Surrogate-model predictions

Fd-3m LaMg2(100) on I4/mcm RbN3(001) by surrogate r²SCAN+rVV10 (remark: this method failed a lab check: work of separation) -> work of separation per unit area 0.8 J m⁻²
aluminum nitride (10-10)/AgScO<sub>2</sub>(01-12) junction by surrogate r²SCAN+rVV10 -> work of separation per unit area 1.58 J m⁻²
iridium(100)/TbHg(100) junction by surrogate r²SCAN+rVV10 -> work of separation per unit area 4.85 J m⁻²
HoTl(111)/MgPd(110) junction by surrogate r²SCAN+rVV10 -> work of separation per unit area 2.02 J m⁻²